{"formula": "Ag8Pt3Sc3", "sg": "C2/m", "xc": "ML-r2SCAN", "33 component of the elastic stiffness tensor in Voigt notation [GPa]": 175}
{"formula": "palladium(II) sulfate (110) surface", "sg": "C2/c", "case": "from the bulk band edges", "xc": "ML-r2SCAN", "electron affinity χ [eV]": 5.81}
{"formula": "Pd4In3Al", "sg": "R3", "xc": "ML-r2SCAN", "T_lum (film thickness 10 nm) [%]": 22.4}
{"formula": "AuPtBa2", "sg": "Amm2", "case": "neutral vacant Au site", "xc": "ML-r2SCAN", "total magnetic moment change ΔM upon vacancy formation [Bohr magnetons]": 0.000}
{"formula": "trigonal Ge2Sb2Te5(0001)/cubic ZnGa2O4(100), fit 2", "xc": "ML-r2SCAN+rVV10", "interface dipole [eV]": -0.71}
{"formula": "orthorhombic CaZrO3(001)/zircon-type NbBO4(110) interface", "xc": "ML-r2SCAN+rVV10 with HSE06 band edges", "CBO (film relative to the substrate) [eV]": 1.10}
{"formula": "AuSc4Se3", "sg": "Cmmm", "xc": "ML-r2SCAN", "Pugh's ratio B/G": 2.05}
{"formula": "SnH5C2AsO3", "sg": "Cc", "xc": "ML-r2SCAN+rVV10 and r2SCAN", "max. longitudinal piezo coefficient d [pC/N]": 20.4}
{"formula": "La4Sr2P3N2", "sg": "C2/m", "xc": "ML-r2SCAN+rVV10", "interband contribution to ε_2 at 0.5 eV": 1.47}
{"formula": "CuRh3Sc2", "sg": "R-3m", "xc": "ML-r2SCAN", "interband contribution to ε_2 at 2 eV": 27.3}
{"formula": "TlMg2Li", "sg": "Fm-3m", "xc": "ML-r2SCAN", "intensity reflection coefficient at 633 nm [%]": 71.6}
{"formula": "LaMgFeO6", "sg": "P1", "xc": "ML-r2SCAN+U and HSE06", "maximum effective transverse piezoelectric coefficient e_31,f [C/m2]": 1.01}
{"formula": "ZnBaTeO6", "sg": "R-3", "xc": "ML-r2SCAN", "phonon band centre [cm-1]": 348}
{"formula": "Mg2AlCr3S8", "sg": "R-3m", "xc": "ML-r2SCAN", "max. atomic-sphere spin moment m_s [Bohr magnetons]": 2.77}
{"formula": "In9Cu4Sc11", "sg": "Cmmm", "xc": "ML-r2SCAN", "ħω_p (max) [eV]": 3.67}
{"formula": "Cs4K6Ce5Cl30", "sg": "P21", "xc": "ML-r2SCAN+U shifted to the HSE06 gap", "Δn(λ → ∞)": 0.0120}
{"formula": "ordered Ca0.8Sr0.2H2", "sg": "R-3m", "xc": "ML-r2SCAN", "in-plane (ab) electron effective mass [m_e]": 0.67}
{"formula": "Au2Pt6PdAgCu4Sr", "sg": "P-1", "xc": "ML-r2SCAN", "DOS at E_F [per eV per atom]": 0.511}
{"formula": "Ta6RbCsTe8O8", "sg": "P1", "xc": "ML-r2SCAN", "sub-bandgap reflectance": 0.192}
{"formula": "CrAuSi2", "sg": "Pnma", "xc": "ML-r2SCAN", "ρλ product along the best axis [×10⁻¹⁶ Ω m²]": 19.3}
{"formula": "GaZn3Ca4Ba4", "sg": "R3m", "xc": "ML-r2SCAN+rVV10", "rms electron group velocity at E_F [×10⁵ m/s]": 2.47}
{"formula": "Cr2SnCuBa2F14", "sg": "C2/c", "xc": "ML-HSE06", "predicted smallest valence-to-conduction band separation at the same k-point [eV]": 3.69}
{"formula": "Y4Pt2O", "sg": "P21/m", "xc": "ML-r2SCAN", "phonon contribution to the Helmholtz free energy (T = 1000 K) [meV per atom]": -445}
{"formula": "Nb2ZnMoIrO9", "sg": "P-31c", "xc": "ML-r2SCAN", "predicted band gap including spin-orbit coupling [eV]": 0.35}